{"compound": "Fe1 Ge1 K2 Te4", "space_group": "I4̄2m, no. 121", "method": "ML-DFT-r2SCAN", "remark": "without LO-TO splitting", "highest zone-center phonon frequency [cm⁻¹]": 228}
{"compound": "intermetallic MgCrRu₂", "space_group": "Fm3̄m, no. 225", "method": "ML-DFT-r2SCAN", "remark": "without LO-TO splitting", "highest zone-center phonon frequency [cm⁻¹]": 323}
{"compound": "Ag₆V₄O₁₀·4H₂O", "space_group": "P1̄, no. 2", "method": "ML-DFT-r2SCAN", "remark": "without LO-TO splitting", "highest zone-center phonon frequency [cm⁻¹]": 3423}
{"compound": "intermetallic La₅VBi₃", "space_group": "P6₃/mcm, no. 193", "method": "ML-r2SCAN+rVV10", "remark": "without LO-TO splitting", "highest zone-center phonon frequency [cm⁻¹]": 163}
{"compound": "Mn2P2O7", "space_group": "C2/m", "method": "ML-r2SCAN+U", "remark": "without LO-TO splitting", "highest zone-center phonon frequency [cm⁻¹]": 1162}
{"compound": "calcium platinum arsenide CaPt₃As", "space_group": "I4mm, no. 107", "method": "ML-DFT-r2SCAN", "remark": "without LO-TO splitting", "highest zone-center phonon frequency [cm⁻¹]": 291}
{"compound": "Cu2 Ge1 Hg1 S1 Te3", "space_group": "Cm, no. 8", "method": "ML-DFT-r2SCAN", "remark": "without LO-TO splitting", "highest zone-center phonon frequency [cm⁻¹]": 318}
{"compound": "F1 O2 Rh1", "space_group": "Cc, no. 9", "method": "ML-DFT-r2SCAN", "remark": "without LO-TO splitting", "highest zone-center phonon frequency [cm⁻¹]": 802}
{"compound": "Fr1 P2 S3", "space_group": "P3̄m1, no. 164", "method": "ML-DFT-r2SCAN", "remark": "without LO-TO splitting", "highest zone-center phonon frequency [cm⁻¹]": 583}
{"compound": "As1 Cs1 Cu2 O4", "space_group": "I4̄2d, no. 122", "method": "ML-r2SCAN+U", "remark": "without LO-TO splitting", "highest zone-center phonon frequency [cm⁻¹]": 829}
{"compound": "copper rhodium fluoride Cu₂RhF₆", "space_group": "Pnnm, no. 58", "method": "ML-DFT-r2SCAN", "remark": "without LO-TO splitting", "highest zone-center phonon frequency [cm⁻¹]": 520}
{"compound": "lithium gadolinium chromium oxide LiGdCr₂O₈", "space_group": "I4/m, no. 87", "method": "ML-DFT-r2SCAN", "remark": "without LO-TO splitting", "highest zone-center phonon frequency [cm⁻¹]": 963}
{"compound": "B1 Ga2 O12 P3", "space_group": "P6₃/m, no. 176", "method": "ML-r2SCANh", "remark": "without LO-TO splitting", "highest zone-center phonon frequency [cm⁻¹]": 1410}
{"compound": "FeVO4", "space_group": "Imma", "method": "ML-r2SCAN+U", "remark": "without LO-TO splitting", "highest zone-center phonon frequency [cm⁻¹]": 897}
{"compound": "intermetallic OsAl₆", "space_group": "Cmcm, no. 63", "method": "ML-DFT-r2SCAN", "remark": "without LO-TO splitting", "highest zone-center phonon frequency [cm⁻¹]": 464}
{"compound": "magnesium titanium oxide Mg₃TiO₅", "space_group": "Cmcm, no. 63", "method": "ML-DFT-r2SCAN", "remark": "without LO-TO splitting", "highest zone-center phonon frequency [cm⁻¹]": 755}
{"compound": "Co2ZrGa", "space_group": "Fm-3m", "method": "ML-DFT-r2SCAN", "remark": "without LO-TO splitting", "highest zone-center phonon frequency [cm⁻¹]": 250}
{"compound": "strontium hafnium oxide Sr₂HfO₄", "space_group": "C2/m, no. 12", "method": "ML-DFT-HSE06", "remark": "without LO-TO splitting", "highest zone-center phonon frequency [cm⁻¹]": 704}
{"compound": "hafnium tantalum nitride Hf₁₃Ta₃N₁₆", "space_group": "Pm3̄m, no. 221", "method": "ML-DFT-r2SCAN", "remark": "without LO-TO splitting", "highest zone-center phonon frequency [cm⁻¹]": 605}
{"compound": "Ca2In5Sn", "space_group": "Pbam", "method": "ML-DFT-r2SCAN", "remark": "without LO-TO splitting", "highest zone-center phonon frequency [cm⁻¹]": 181}
{"compound": "magnesium hafnium tantalum oxide MgHfTa₂O₈", "space_group": "C2/c, no. 15", "method": "ML-DFT-HSE06", "remark": "without LO-TO splitting", "highest zone-center phonon frequency [cm⁻¹]": 872}
{"compound": "silver gallium chloride AgGa₄Cl₅", "space_group": "C222₁, no. 20", "method": "ML-HSEsol", "remark": "without LO-TO splitting", "highest zone-center phonon frequency [cm⁻¹]": 302}
{"compound": "Ce1 I1 O2 Sr1", "space_group": "Cmcm, no. 63", "method": "ML-r2SCAN+U", "remark": "without LO-TO splitting", "highest zone-center phonon frequency [cm⁻¹]": 491}
{"compound": "Fe3 Ge1 La5 Sb1 Sn3", "space_group": "P3̄m1, no. 164", "method": "ML-DFT-r2SCAN", "remark": "without LO-TO splitting", "highest zone-center phonon frequency [cm⁻¹]": 227}
{"compound": "ZnRh2O4", "space_group": "Fd-3m", "method": "ML-DFT-r2SCAN", "remark": "without LO-TO splitting", "highest zone-center phonon frequency [cm⁻¹]": 629}
{"compound": "TlMg(SeO4)(OH)", "space_group": "Pmn21", "method": "ML-r2SCAN+rVV10", "remark": "without LO-TO splitting", "highest zone-center phonon frequency [cm⁻¹]": 3775}
{"compound": "As1 Ga2 S2", "space_group": "C2/m, no. 12", "method": "ML-r2SCAN+rVV10", "remark": "without LO-TO splitting", "highest zone-center phonon frequency [cm⁻¹]": 388}
{"compound": "RhAu4", "space_group": "I4/m", "method": "ML-DFT-r2SCAN", "remark": "without LO-TO splitting", "highest zone-center phonon frequency [cm⁻¹]": 177}
{"compound": "zinc manganese selenide Zn₃MnSe₄", "space_group": "I4̄2m, no. 121", "method": "ML-DFT-r2SCAN", "remark": "without LO-TO splitting", "highest zone-center phonon frequency [cm⁻¹]": 230}
{"compound": "C6 Ca9 O27 Ti1 Zr2", "space_group": "P1̄, no. 2", "method": "ML-DFT-r2SCAN", "remark": "without LO-TO splitting", "highest zone-center phonon frequency [cm⁻¹]": 1496}
{"compound": "Pd3V2S8", "space_group": "Cmm2", "method": "ML-r2SCAN+rVV10", "remark": "without LO-TO splitting", "highest zone-center phonon frequency [cm⁻¹]": 513}
{"compound": "Ca1 Cd1 Mo2 O12 Sr4", "space_group": "I4/m, no. 87", "method": "ML-DFT-r2SCAN", "remark": "without LO-TO splitting", "highest zone-center phonon frequency [cm⁻¹]": 808}